* RbYLu4S2O13 (space group #4): ML-r2SCAN and HSE06 electronic contribution to the dielectric constant 3.26
* Ge31ReTe8Ti24 (space group R3m), (10-11) surface: ML-r2SCAN+rVV10 surface energy 1.16 J/m2